Surrogate-model predictions

ML-predicted HSE06 run on HfZrO4 (Pc), oxygen vacancy next to an extra, interstitial beryllium atom, an ordered alloy finished: defect-pair binding energy for v_O(-1) + Be_i(0) → v_O–Be_i(-1) = 1.22 eV
ML-estimated HSE06 run on monoclinic ZrO2, extra F atom between lattice sites and interstitial N on neighbouring sites finished: binding energy of the neutral pair = 2.16 eV
ML-HSE06 run on HfO2 (Pca21), nearest-neighbor pair of a Hf vacancy and Si replacing an O atom finished: binding energy (positive if they attract) (Si_O(+2) + v_Hf(-4) → Si_O–v_Hf(-2)) = 4.15 eV
ML-estimated HSE06 run on β-Si3N4, C on the Si site next to Sn at a Si site finished: stabilization energy of the pair in C_Si(0) + Sn_Si(0) → C_Si–Sn_Si(0) = 0.45 eV
ML-predicted HSE06 run on zinc-blende InP, N at a P site paired with substitutional Sn on the In sublattice finished: complex binding energy for total charge 0 = 0 eV
estimated HSE06 run on 4H-SiC, Al_Si-Sn_C complex finished: reaction energy gain for Al_Si(-1) + Sn_C(0) → Al_Si–Sn_C(-1) = -0.12 eV
ML-HSE06 run on CaF2 (Fm-3m), nearest-neighbor pair of a Si_Ca substitution and a Na atom occupying a Ca site finished: complex binding energy, Na_Ca(-1) + Si_Ca(0) → Na_Ca–Si_Ca(-1) = 0.22 eV
ML-estimated HSE06 run on crystalline InGaZnO4, with Ga and Zn ordered in rows, first-neighbour pair formed by the Sr-on-Ga substitution and the B_Ga substitutional defect finished: binding energy (positive if they attract) (B_Ga(0) + Sr_Ga(+1) → B_Ga–Sr_Ga(+1)) = 1 eV
surrogate HSE06 run on wurtzite GaN (P63mc), Ta substituting for Ga paired with an interstitial F atom at nearest-neighbour distance finished: binding energy of the complex formed via Ta_Ga(+2) + F_i(-1) → Ta_Ga–F_i(+1) = 1.32 eV
ML-estimated HSE06 run on cubic BN, substitutional S on the N site paired with interstitial Mn at nearest-neighbour distance finished: neutral-state association energy = 1.68 eV
estimated HSE06 run on zinc-blende GaAs (F-43m), silicon in place of one arsenic atom next to a Te_As substitution finished: binding energy evaluated at mid-gap = 0.28 eV
estimated HSE06 run on wurtzite AlN, complex of iron at an aluminum site and manganese in place of one aluminum atom finished: binding energy (positive if they attract) (Fe_Al(-1) + Mn_Al(-1) → Fe_Al–Mn_Al(-2)) = -0.37 eV
ML-HSE06 run on sapphire (Al2O3), complex of a Ga_Al substitution and a Mn interstitial finished: binding energy with pair and constituents neutral = 0.31 eV
ML-predicted HSE06 run on rhombohedral LaAlO3 (R-3c), As_La-N_i pair finished: binding energy (positive if they attract) (between neutral defects) = 1.47 eV
ML-HSE06 run on rutile SnO2 (P42/mnm), Al_Sn substitutional defect and Cu on the Sn sublattice side by side finished: energy gain upon Al_Sn(-1) + Cu_Sn(0) → Al_Sn–Cu_Sn(-1) = 0.65 eV
surrogate HSE06 run on β-Ga2O3, Ga_i interstitial beside a P_O substitution finished: binding energy (positive if they attract) (P_O(+5) + Ga_i(+3) → P_O–Ga_i(+8)) = -2.88 eV
ML-estimated HSE06 run on zinc-blende GaSb (F-43m), first-neighbour pair formed by substitutional Mn on the Ga site and O at a site normally held by Sb finished: stabilization energy of the pair in Mn_Ga(-1) + O_Sb(+1) → Mn_Ga–O_Sb(0) = 0.78 eV